Estimates from a network trained on simulations for real and hypothetical materials (not first-principles results).

Within ML-r2SCAN+rVV10, Si₀.₅₆Al₀.₄₄O₀.₈₃₅N₀.₆₃ glass (remark: a learned potential made the glass) is found to have a ρ of 2.91 g/cm^3.

Within ML-r2SCAN+rVV10, AuBrCl₃Ga (P1, no. 1) is found to have a conduction-band effective mass of 0.57 m₀.

Ga on Te's site in Bi2Te3 (C2/m) (in the growth that favours it most) was studied in ML-r2SCAN+rVV10 with HSE06 band edges (remark: further charges may be stable), where its defect formation energy at mid-gap equals 1.32 eV.

Within ML-r²SCAN, silver bismuth selenide (Ag₅BiSe₄) (Immm, no. 71) is found to have a bulk modulus B of 58 GPa.

Within ML-r²SCAN, the (101) surface of Ba8Ca6Co3Ni9 (P4/mmm) is found to have a WF of 2.40 eV.

Within ML-HSE06, the Pd-Ni compound Pd₅Ni₃ (I-4m2, no. 119) is found to have a predicted band gap of 0.00 eV.

Within ML-r2SCAN+rVV10, amorphous Mg52Bi48 oxynitride with 41% N (remark: a learned potential made the glass) is found to have a ΔE_form of -1.39 eV/atom.

Within ML-r2SCAN on a learned potential's paths, Cd migration by the interstitial mechanism in CdSi2HgP4 (I-42d) (charge: 2, path: the easiest) is found to have a barrier height for migration of 0.29 eV.

Within ML-r²SCAN, the Fe-Ga-Hf compound Fe₄GaHf₂ (R-3m, no. 166) is found to have a ΔHf of -0.22 eV/atom.

Within ML-r²SCAN, (B₂O₃)₀.₄(GeO₂)₀.₄₆₂(P₂O₅)₀.₁₃₈ glass (remark: a learned potential made the glass) is found to have a low-frequency dielectric constant of 4.60.

Within ML-r2SCAN with HSE06's shift, Si₀.₄₆La₀.₂₉Al₀.₂₅O₁.₂₁₆N₀.₃₄₃ glass (remark: a learned potential made the glass; this method failed a lab check) is found to have a predicted band gap energy by the Tauc method of 4.95 eV.

Within ML-r2SCAN+rVV10, Sb₂₈Te₆₆Se₆ glass (remark: a learned potential made the glass) is found to have a tensile modulus of 20.8 GPa.

Co7ZnSi16 (Fm-3m) was studied in ML-r²SCAN, where its bulk resistivity at room temperature equals 10.5 μΩ-cm.

Within ML-r2SCAN with HSE06 band edges, RhO₂ on a CdTe(110) substrate (remark: this method failed a lab check) is found to have a Schottky barrier Φn of 0.70 eV.

A (100)-oriented surface of F₂I₄Rb₂U (C2/m, no. 12) (from the bulk band edges) was studied in ML-r2SCAN+U, where its VBM depth below vacuum equals 5.72 eV.

Within ML-r²SCAN, a (111)-oriented surface of hafnium copper germanide (HfCuGe₂) (P4/nmm, no. 129) is found to have a WF of 4.48 eV.

rubidium lanthanum indium telluride (RbLa₃In₂Te₃) (P3m1, no. 156) was studied in ML-r2SCAN+rVV10, where its bulk modulus B equals 38.3 GPa.

Within ML-r²SCAN, the Ca-Mg-Y compound Ca₂MgY₂ (P4/mbm, no. 127) is found to have a plasma energy ħω_p of 2.15 eV.

A (010)-oriented surface of Fe-Co-Sn compound Fe₂Co₃Sn (Cmmm, no. 65) was studied in ML-RPBE, where its Ead of H using RPBE equals -0.46 eV.

A (0001)-oriented surface of Y-Nb-Ni-Pt compound Y₂NbNi₂Pt (P-3m1, no. 164) was studied in ML-RPBE, where its Ead of H using RPBE equals -0.63 eV.

In0.125Al0.375Ga0.5P/GaAs on AlSb(001) was studied in ML-HSE06+SOC (remark: this method failed a lab check), where its barrier height for holes going from In₀.₁₂₅Al₀.₃₇₅Ga₀.₅P to GaAs equals -0.40 eV.

cesium gallium telluride (CsGaTe₃) (Cc, no. 9) was studied in ML-r²SCAN, where its optical dielectric constant calculated with r2SCAN equals 6.57.

Within ML-r2SCAN+rVV10 with HSE06 band edges, the point defect N_{O} in C₁₆H₁₂K₂O₆ (P2₁/c, no. 14) (remark: further charges may be stable) is found to have an acceptor level (0/−1) above Ev of 2.77 eV.

RbYBr4 (P2/c) was studied in ML-HSE06, where its predicted band gap equals 5.30 eV.

cobalt ruthenium beryllium phosphide (CoRuBeP) (P2₁, no. 4) was studied in ML-r²SCAN, where its mean linear CTE at 300 K equals 8.5 ppm/°C.

Within ML-r²SCAN, a (30-32)-oriented surface of yttrium silver germanide (Y₆Ag₂Ge) (P-62m, no. 189) is found to have a surface energy per unit area of 1.07 J/m2.

cesium lead selenide (Cs₂Pb₂Se₃) (I2₁3, no. 199) was studied in ML-G0W0 with spin-orbit coupling, where its predicted band gap equals 1.91 eV.

Within ML-r²SCAN, U₁₃In₁₃Te₃₇Se₃₇ glass (remark: a learned potential made the glass) is found to have a low-frequency dielectric constant of 23.0.

A (001)-oriented surface of sodium tin fluoride (Na₂SnF₆) (P4₂/mnm, no. 136) was studied in ML-r²SCAN, where its surface energy per unit area equals 0.36 J/m2.

AlCr(BO3)2 (R-3) was studied in ML-r²SCAN, where its ΔHf equals -2.75 eV/atom.

A (100)-oriented surface of cerium platinum germanide (CePtGe₃) (I4mm, no. 107) was studied in ML-r²SCAN, where its surface energy per unit area equals 0.86 J/m2.

Within an ML model of the study of adsorption in HSE06 (starting from r2SCAN's structures), a (111)-oriented surface of tantalum vanadium indium nitride (Ta₃VIn₂N₃) (Cmcm, no. 63) is found to have a hydrogen adsorption energy calculated with the HSE06 hybrid functional of -0.67 eV.